Surrogate-model predictions

Within estimated r2SCAN+rVV10, tetragonal Y2BiO2(101) on rhombohedral KPrO2(10-14) (remark: this method failed a lab check: work of separation) is found to have a work per unit area to separate the interface into two free surfaces of 0.84 J m⁻².
Within estimated r2SCAN+rVV10, Cu(001) on top of MgTiO3(10−14) (remark: this method failed a lab check: a work of adhesion's change between two substrates) is found to have a reversible work per unit area to separate the interface into two free surfaces of 1.03 J m⁻².
Within estimated r2SCAN+rVV10, I4/mmm Gd2BiO2(101) on P21/m Nb2Se3(10-1) is found to have a work per unit area to separate the interface into two free surfaces of 0.88 J m⁻².
tetragonal Co2B(101) on tetragonal CuAu(001) was studied in estimated r2SCAN+rVV10, where its work per unit area to separate the interface into two free surfaces equals 3.96 J m⁻².
cubic LuRh2(110) on rhombohedral LaCuO3(10-14) was studied in estimated r2SCAN+rVV10, where its work per unit area to separate the interface into two free surfaces equals 3.99 J m⁻².
Ca(001) on top of RuO2(101) was studied in estimated r2SCAN+rVV10 (remark: this method has passed no lab check, and failed one on pairs that react), where its reversible work per unit area to separate the interface into two free surfaces equals 3.78 J m⁻².
Pm-3m HfRu(110) on Pnma Ir2Si(100) was studied in estimated r2SCAN+rVV10, where its work per unit area to separate the interface into two free surfaces equals 4.61 J m⁻².
Within estimated r2SCAN+rVV10, P4/mmm CuAu(001) on R-3m RbHoS2(10-14) (remark: this method failed a lab check: work of separation) is found to have a work per unit area to separate the interface into two free surfaces of 1.34 J m⁻².
rhombohedral Ti5Al2C3(0001) on cubic ZrB12(110) was studied in estimated r2SCAN+rVV10, where its work per unit area to separate the interface into two free surfaces equals 5.53 J m⁻².
Pm-3m ThRh3(100) on P21/c Ca3WO6(001) was studied in estimated r2SCAN+rVV10 (remark: this method failed a lab check: work of separation), where its work per unit area to separate the interface into two free surfaces equals 2.11 J m⁻².
Within estimated r2SCAN+rVV10, trigonal SrMg2N2(0001) on rhombohedral RbHoSe2(0001) is found to have a work per unit area to separate the interface into two free surfaces of 0.2 J m⁻².
Within estimated r2SCAN+rVV10, Pm-3m ZrIr3(100) on I4/m Nb5Se4(110) is found to have a work per unit area to separate the interface into two free surfaces of 2.8 J m⁻².
Within estimated r2SCAN+rVV10, rock-salt NdS(100) on orthorhombic YGe(111) is found to have a work per unit area to separate the interface into two free surfaces of 1.12 J m⁻².
Within estimated r2SCAN+rVV10, trigonal Zr5Te6(10-11) on cubic NiAl(110) is found to have a work per unit area to separate the interface into two free surfaces of 0.96 J m⁻².
fcc Ni(110) on hcp Os(10-10) was studied in estimated r2SCAN+rVV10, where its work per unit area to separate the interface into two free surfaces equals 4.47 J m⁻².
tetragonal Sn(110) on orthorhombic ZnGeN2(100) was studied in estimated r2SCAN+rVV10 (remark: this method failed a lab check: work of separation), where its work per unit area to separate the interface into two free surfaces equals 1.54 J m⁻².
Within estimated r2SCAN+rVV10, hexagonal Re(0001) on cubic BeSe(111)A (remark: this method failed a lab check: work of separation) is found to have a work per unit area to separate the interface into two free surfaces of 1.96 J m⁻².
Within estimated r2SCAN+rVV10, Ni(001) on top of B-ended TaB2(0001) (remark: this method has passed no lab check, and failed one on pairs that react) is found to have a reversible work per unit area to separate the interface into two free surfaces of 4.69 J m⁻².
antiperovskite K3OI(100) on tetragonal BaSe3(001) was studied in estimated r2SCAN+rVV10, where its work per unit area to separate the interface into two free surfaces equals 0.64 J m⁻².
Within estimated r2SCAN+rVV10, CsCl-type TmTl(110) on orthorhombic MgTe2O5(001) (remark: this method failed a lab check: work of separation) is found to have a work per unit area to separate the interface into two free surfaces of 2.29 J m⁻².
I4/mcm Co2B(101) on Pmc21 ScAlN2(110) [wurtzite (10-10)] was studied in estimated r2SCAN+rVV10 (remark: this method failed a lab check: work of separation), where its work per unit area to separate the interface into two free surfaces equals 2.32 J m⁻².
Chevrel-phase Mo3Te4(10-11) on SiO2(001) (P4_12_12) was studied in estimated r2SCAN+rVV10 (remark: this method failed a lab check: work of separation), where its work per unit area to separate the interface into two free surfaces equals 0.93 J m⁻².
Within estimated r2SCAN+rVV10, I4/mmm ZrAl3(001) on P-3m1 NiTe2(0001) is found to have a work per unit area to separate the interface into two free surfaces of 1.38 J m⁻².
Within estimated r2SCAN+rVV10, hexagonal Ti2AlC(0001) on orthorhombic MgB4(001) (remark: this method failed a lab check: work of separation) is found to have a work per unit area to separate the interface into two free surfaces of 4.79 J m⁻².